Calculated results with some random noise added

germanium oxide (space group P3₁21, no. 152), Gaᵢ migration, α-quartz, 3+ charge state / approximate DFT-HSE06 / E_m along [0 0 1] 0.32 eV
alpha-gallium(III) nitride, Fe_Ga-Va_N complex / approximate DFT-HSE06 / acceptor ionization energy (0/-1) 2.75 eV
CuAu-I ordered InGaAs2 (space group P-4m2), Te on As's site next to Zn on Ga's site, an ordered alloy / approximate DFT-HSE06 / association energy (positive means attraction) for neutral defects 0.9 eV
ZrSiO4 (space group I41/amd), vacancy of Si next to interstitial H / approximate DFT-HSE06 (remark: the host may rearrange around v_Si–H_i(+1); v_Si(0) can rearrange into a lower defect; the host may rearrange around v_Si(0); v_Si can rearrange into a lower defect) / association energy (positive means attraction) for Va_Si (q = 0) + Hᵢ (q = +1) → (Va_Si-Hᵢ) (q = +1) 2.23 eV
wolfram (space group Im3̄m, no. 229), diffusion of the Ge_W-Va_W complex, bcc / approximate DFT-r2SCAN / migration barrier in all three dimensions 2.31 eV
monoclinic ZrO2 (space group P21/c), interstitial O next to interstitial O / approximate DFT-HSE06 (remark: O_i–O_i(0) is lower with its parts further apart) / (+1/0) thermodynamic transition level above the valence band edge 1.56 eV
hexagonal lanthanum(III) oxide (space group P3̄m1, no. 164), Sr_La-Hᵢ complex / approximate DFT-HSE06 / (0/-2) thermodynamic transition level above the valence band edge 3.05 eV
aluminium nitride (space group P6₃mc, no. 186), Clᵢ migration, wurtzite, 1+ charge state / approximate DFT-HSE06 / migration barrier in all three dimensions 2.02 eV
MgO (space group Fm-3m), B on Mg's site next to Ti on Mg's site / approximate DFT-HSE06 (remark: B_Mg–Ti_Mg(-2) has rearranged away from the named sites; the host may rearrange around B_Mg–Ti_Mg(-2); some electrons of B_Mg–Ti_Mg(-2) may be the host's own; B_Mg–Ti_Mg can rearrange into a lower defect) / (-1/-2) thermodynamic transition level above the valence band edge 5.79 eV
bixbyite indium sesquioxide, Zn_In-Fᵢ complex / approximate DFT-HSE06 (remark: Zn_In–F_i can rearrange into a lower defect) / (-1/-2) thermodynamic transition level below the conduction band edge 1.06 eV
alpha-quartz silicon dioxide (space group P3₂21, no. 154), Hf_Si-N_O complex / approximate DFT-HSE06 / association energy (positive means attraction) for Hf_Si (q = 0) + N_O (q = -1) → (Hf_Si-N_O) (q = -1) -0.15 eV
2H-tungsten(IV) selenide (space group P6₃/mmc, no. 194), N_Se-Va_W complex / approximate DFT-HSE06 / (-1/-2) thermodynamic transition level above the valence band edge 1 eV
gallium(III) arsenide (space group F4̄3m, no. 216), Ruᵢ migration, zinc-blende, 2+ charge state / approximate DFT-r2SCAN (remark: At the highest saddle the closed shell isn't the lowest electronic state; If the spin changes on the way, to 2 unpaired electrons, the barrier in r2SCAN in the smaller cell could be as low as 1.29 eV; If the spin changes on the way, to 4 unpaired electrons, the barrier in r2SCAN in the smaller cell could be as low as 1.36 eV) / migration barrier in all three dimensions 1.61 eV
4H-carborundum, Al_Si-Cᵢ complex / approximate DFT-HSE06 / association energy (positive means attraction) for Al_Si (q = -1) + Cᵢ (q = +1) → (Al_Si-Cᵢ) (q = 0) 0.78 eV
HfO2 (space group P21/c), C migration by the vacancy mechanism, monoclinic, on O's site, paired with a vacancy of O, charge 0 / approximate DFT-r2SCAN / E_m along [0 1 0] 3 eV
2H-molybdenum(IV) sulfide, N_S-P_S complex / approximate DFT-HSE06 / association energy (positive means attraction) for neutral defects 0.75 eV
rutile SnO2 (space group P42/mnm), Ga on Sn's site next to Ta on Sn's site / approximate DFT-HSE06 / association energy (positive means attraction) for p-type limit, E_F = E_v -0.26 eV
zinc-blende InP (space group F-43m), C on P's site next to Cd on In's site / approximate DFT-HSE06 (remark: C_P–Cd_In(+2) can rearrange into a lower defect; the host may rearrange around C_P–Cd_In(+2); C_P–Cd_In can rearrange into a lower defect) / association energy (positive means attraction) for p-type limit, E_F = E_v 0.03 eV
C-type yttrium(III) oxide, Va_O / approximate DFT-HSE06 (remark: at or just beyond a band edge in HSE06) / (-1/-2) thermodynamic transition level below the conduction band edge -0.19 eV
aluminium oxide (space group R3̄c, no. 167), Niᵢ migration, corundum, neutral charge state / approximate DFT-r2SCAN / migration barrier in all three dimensions 1.67 eV
hafnium zirconate (space group Pc, no. 7), Ga_Hf-Mg_Hf complex, chemically ordered alloy / approximate DFT-HSE06 (remark: the host may rearrange around Ga_Hf–Mg_Hf(+2); the host may rearrange around Ga_Hf(+1); the host may rearrange around Mg_Hf(+1); a lower state of Mg_Hf(+1) may be missing) / association energy (positive means attraction) for Ga_Hf (q = +1) + Mg_Hf (q = +1) → (Ga_Hf-Mg_Hf) (q = +2) 1.31 eV
C (space group Fd-3m), Be on C's site next to Si on C's site / approximate DFT-HSE06 / association energy (positive means attraction) for Be_C (q = -2) + Si_C (q = 0) → (Be_C-Si_C) (q = -2) -2.05 eV
sinoite (disilicon dinitride oxide), C_N-C_N complex / approximate DFT-HSE06 / association energy (positive means attraction) for C_N (q = -1) + C_N (q = -1) → (C_N-C_N) (q = -2) -0.97 eV
diamond cubic elemental silicon, Au_Si-Ga_Si complex / approximate DFT-HSE06 / association energy (positive means attraction) for Au_Si (q = -1) + Ga_Si (q = -1) → (Au_Si-Ga_Si) (q = -2) -0.07 eV
strontium titanium oxide (space group I4/mcm, no. 140), Cuᵢ migration, tetragonal, 2+ charge state, unpaired electrons: 1 / approximate DFT-r2SCAN / migration barrier in all three dimensions 2 eV
indium gallium zinc oxide (space group P2/m, no. 10), Al_Ga-N_O complex, chemically ordered alloy / approximate DFT-HSE06 / association energy (positive means attraction) for Al_Ga (q = 0) + N_O (q = -1) → (Al_Ga-N_O) (q = -1) -0.27 eV
zinc(II) selenide (space group F4̄3m, no. 216), Beᵢ migration, zinc-blende, 2+ charge state / approximate DFT-r2SCAN / migration barrier in all three dimensions 1.2 eV
anatase TiO2 (space group I41/amd), Mg on Ti's site next to N on O's site / approximate DFT-HSE06 / association energy (positive means attraction) for Mg_Ti (q = -2) + N_O (q = +2) → (Mg_Ti-N_O) (q = 0) 0.73 eV
zincite (zinc(II) oxide), F_O-S_O complex / approximate DFT-HSE06 / association energy (positive means attraction) for neutral defects -0.02 eV
zinc-blende CdTe (space group F-43m), Na on Cd's site next to a vacancy of Te / approximate DFT-HSE06 / association energy (positive means attraction) for Na_Cd (q = -1) + Va_Te (q = 0) → (Na_Cd-Va_Te) (q = -1) 0.61 eV
SiGe (space group F4̄3m, no. 216), Snᵢ migration, ordered zinc-blende, 2+ charge state / approximate DFT-r2SCAN (remark: In r2SCAN, at the highest saddle, a mostly empty level lies below the host's valence edge, so the defect may not quite hold this charge there; At the highest saddle the closed shell isn't the lowest electronic state) / migration barrier in all three dimensions 2.08 eV
HfSiO4 (space group I41/amd), B on Si's site next to Ti on Hf's site / approximate DFT-HSE06 / acceptor ionization energy (0/-1) 1.04 eV